Estimates for ideal, clean interfaces

Formula  Method  Remark  Work of separation [J/m²]
hexagonal HfB2(10-11)/tetragonal Ta2Se(001) interface  surrogate r²SCAN+rVV10  -  0.89
ζ-Fe2N-type V2C(110)/monoclinic InTaO4(110) interface  surrogate r²SCAN+rVV10  this method failed a lab check: work of separation  3.34
Pnma PdGe(101) on P63/mmc Zn(0001)  surrogate r²SCAN+rVV10  -  1.76
Fm-3m HfN(100) on R-3m HgIn(01-12)  surrogate r²SCAN+rVV10  -  1.53
orthorhombic ZrSi(010)/tetragonal HfH2(112) interface  surrogate r²SCAN+rVV10  -  2.34
Fm-3m TaC(100) on P4/mmm K2PdCl4(201)  surrogate r²SCAN+rVV10  this method failed a lab check: work of separation  0.52
orthorhombic PdGe(011)/orthorhombic Ag3Sn(100) interface  surrogate r²SCAN+rVV10  -  1.71
tetragonal CdAs2(110)/orthorhombic CsCuO(110) interface  surrogate r²SCAN+rVV10  -  0.84
Imm2 Cu2SnTe3(101) on I4/mmm TiGa3(001)  surrogate r²SCAN+rVV10  -  1.58
trigonal Ta2C(0001)/TiO2(101) [P42/mnm] interface  surrogate r²SCAN+rVV10  this method failed a lab check: work of separation  3.17
Fm-3m Al(110) on Pnna GeAsSe(001)  surrogate r²SCAN+rVV10  this method failed a lab check: work of separation  0.51
P21/m Ir4Si5(001) on P63/mmc Zr(10-11)  surrogate r²SCAN+rVV10  -  4.11